# Predictions of a model fitted to DFT for possibly hypothetical materials (not first-principles results)

When monoclinic CoNa3H6 (#14) is calculated with ML-DFT (r2SCAN), the lattice vibrational free energy at 600 K is 42 meV atom⁻¹.
When orthorhombic CuCa$_2$AsO$_6$ (Imm2, No. 44) is calculated with ML-DFT (r2SCAN), the stiffness coefficient c$_{44}$ is 36.9 GPa.
We ran ML-HSE06 + spin-orbit coupling on the junction between Al$_{0.375}$In$_{0.625}$P and Al$_{0.0625}$Ga$_{0.9375}$As$_{0.75}$P$_{0.25}$, coherently strained to (001)-oriented InP and found that its predicted band gap E$_g$ of In$_{0.625}$Al$_{0.375}$P is 1.91 eV.
When tetragonal Lu$_2$ZnGe$_6$Au (I4mm, No. 107) is calculated with ML-DFT (r2SCAN), the elastic modulus is 93 GPa.
When La3Au2Ge2 (C2/m) is calculated with ML-DFT (r2SCAN), the Im ε$_{inter}$ at ħω = 0.75 eV is 33.5.
We ran ML-r²SCAN+rVV10 shifted to the HSE06 gap on orthorhombic In$_2$CaTe$_4$ (Cccm, No. 66) and found that its Δn(589 nm) is 0.70.
We ran ML-r²SCAN + spin-orbit coupling on orthorhombic LaAgOTe (Pca2$_1$, No. 29) and found that its band gap E$_g$ including spin-orbit coupling (r2SCAN) is 1.71 eV.
We ran ML-DFT (r2SCAN) on rhombohedral Al$_2$ZnSr (R$\bar{3}$m, No. 166) and found that its solar absorptivity of the opaque material is 40.0 %.
When the K (110)/corundum-type Al$_2$O$_3$ (11$\bar{2}$0) interface is calculated with ML-r²SCAN+rVV10 (remark: this method failed a lab check), the Young contact angle θ$_Y$ is 2 deg.
When P4/mmm TiAl(001) on Fm-3m K2Te(111) is calculated with ML-r²SCAN+rVV10, the minimum interfacial distance is 2.93 Å.
When monoclinic Y$_7$ScSi$_2$Pt$_6$ (C2/m, No. 12) is calculated with ML-DFT (r2SCAN), the Debye temperature θ$_D$ is 233 K.
When Zr2Ti3VSbAs2 (I4/mmm) is calculated with ML-DFT (r2SCAN), the stiffness coefficient c$_{44}$ is 66.0 GPa.
We ran ML-DFT (r2SCAN) on NaInO2 (R-3m) and found that its lattice vibrational free energy at 50 K is 54.8 meV atom⁻¹.
When GaP (110) covered by ZnSnP$_2$ (110) is calculated with ML-r²SCAN+rVV10, the minimum interfacial distance is 2.31 Å.
When tetragonal Pd$_{12}$Mn$_3$Ti (P4/mmm, No. 123) is calculated with ML-DFT (r2SCAN), the imaginary permittivity ε″ at 633 nm is 30.7.
We ran ML-hybrid DFT (HSE06) on interstitial Cu (Cu$_\text{i}$) in monoclinic tungstic oxide (P2$_1$/c, No. 14) (remark: further charges may be stable) and found that its transition level ε(+1/0) measured down from the CBM is 0.00 eV.
We ran ML-DFT (r2SCAN) on Zr2WPd (P4/mmm) and found that its reflectivity at 633 nm is 58.5 %.
When triclinic Lu$_6$AsI$_{10}$ (P$\bar{1}$, No. 2) is calculated with ML-hybrid DFT (HSE06), the predicted minimum direct band gap is 0.71 eV.
When Ca5Re2Ge2 (Cmce) is calculated with ML-DFT (r2SCAN), the cohesion energy is 4.04 eV atom⁻¹.
We ran ML-DFT (r2SCAN) on monoclinic BiMg$_2$LaSe$_2$ (Cm, No. 8) and found that its universal elastic anisotropy index is 0.55.
We ran ML-DFT (r2SCAN) on Sr2Mg5In3 (Ibam) and found that its cohesion energy is 2.19 eV atom⁻¹.
When tetragonal Zn$_2$Co$_5$Sr$_2$ (P4/mmm, No. 123) is calculated with ML-DFT (r2SCAN), the electronic DOS at the Fermi energy is 0.511 per eV per atom.
When tetragonal Co$_8$Mn$_4$U (I4/mmm, No. 139) is calculated with ML-DFT (r2SCAN), the Im ε$_{inter}$ at ħω = 5 eV is 7.88.
When tetragonal In$_4$Cr$_4$TiSc$_{10}$Hf (I4/mmm, No. 139) is calculated with ML-DFT (r2SCAN), the localised surface plasmon Q factor (−ε$_1$/ε$_2$) for 633 nm light is 0.01.